Properties predicted by machine learning for known or invented materials:

Task: estimate the ML-r2SCAN result for lanthanum in silver at 450 K.
Answer: Gibbs free energy of grain boundary segregation -0.98 eV

Q: What does ML-r2SCAN give for tin in gold at 550 K?
A: The Gibbs free energy of grain boundary segregation is -0.34 eV.

Q: What does ML-r2SCAN give for yttrium in molybdenum at 400 K?
A: The Gibbs free energy of grain boundary segregation is -1.46 eV.

Q: What does ML-r2SCAN give for Fe in Cu at 600 K?
A: The Gibbs free energy of grain boundary segregation is -0.15 eV.

Q: What does ML-r2SCAN give for tellurium in platinum at 500 K?
A: The Gibbs free energy of grain boundary segregation is -0.78 eV.

Task: estimate the ML-r2SCAN result for gallium in rhodium at 600 K.
Answer: Gibbs free energy of grain boundary segregation -0.33 eV

Q: What does ML-r2SCAN give for oxygen in copper at 650 K?
A: The Gibbs free energy of grain boundary segregation is -0.83 eV.

Task: estimate the ML-r2SCAN result for thallium in silver at 400 K.
Answer: Gibbs free energy of grain boundary segregation -0.28 eV